single-layer BiOCl contacted by Ca<sub>2</sub>N by ML-r²SCAN+rVV10 with HSE06 band edges (remark: this method failed a lab check) -> electron Schottky barrier -0.4 eV
C<sub>12</sub>H<sub>13</sub>NO<sub>8</sub> [P-1, No. 2] by ML-r²SCAN+rVV10 -> ΔE<sub>f</sub> -0.5 eV atom⁻¹
Mo<sub>3</sub>Ti<sub>3</sub>V<sub>2</sub> [Immm, No. 71], Va<sub>Mo</sub> migration, path: the easiest by ML-r²SCAN on a learned potential's paths -> diffusion barrier 1.4 eV
Ba<sub>2</sub>Cu<sub>3</sub>O<sub>5</sub> [Cmmm, No. 65], at 300 K by ML-r²SCAN -> isotopically pure lattice thermal conductivity 5 W m⁻¹ K⁻¹
Pd(111) deposited on Sc<sub>2</sub>O<sub>2</sub>S(0001) by ML-r²SCAN+rVV10 with HSE06 band edges (remark: this method failed a lab check) -> electron Schottky barrier 1.7 eV
CsNdS<sub>2</sub>Se<sub>3</sub>Si<sub>3</sub> [P-3m1, No. 164], (01-13) slab by ML-r²SCAN+rVV10 (remark: 4f levels left out) -> ionization energy 4.5 eV
Sr3GaP3 [P21/c] by ML-r²SCAN+rVV10 -> m<sub>e</sub>* 0.8 mₑ
BCoO<sub>3</sub> [P6<sub>3</sub>22, No. 182] by ML-r²SCAN -> direction-averaged phonon thermal conductivity of the isotopically pure crystal at room temperature from the Boltzmann transport equation with r2SCAN 56 W m⁻¹ K⁻¹
Ag<sub>3</sub>Sn(100)/LaVO<sub>4</sub>(010) by ML-r²SCAN+rVV10 (remark: this method failed a lab check) -> ideal work of separation 0.5 J m⁻²
Sc2MoZrCN3 [R3m] by ML-r²SCAN -> modulus of elasticity in shear 171 GPa
AsSc<sub>3</sub>Te [C2/c, No. 15], (24-1) slab by ML-r²SCAN -> surface energy per unit area 0.8 J m⁻²
Pnma NiSi(001) on C2/m AlWO4(20-1) by ML-r²SCAN+rVV10 with HSE06 band edges (remark: this method failed a lab check) -> electron Schottky barrier 0.4 eV
N<sub>2</sub>NaV [R3, No. 146], (2-1-16) slab by ML-r²SCAN -> ionization energy 3.9 eV
Al<sub>4</sub>O<sub>8</sub>Ti [F-43m, No. 216], (100) slab by ML-r²SCAN -> ionization energy 6.9 eV
amorphous Hf61Cu24Zr15 oxide by ML-r²SCAN (remark: a learned potential made the glass) -> static dielectric constant ε<sub>0</sub> 20
barium trisulfide (BaS<sub>3</sub>) [P-42<sub>1</sub>m, No. 113], Se atom occupying a S lattice site by ML-r²SCAN+rVV10 with HSE06 band edges (remark: further charges may be stable) -> ε(+1/0) − E<sub>v</sub> 0.2 eV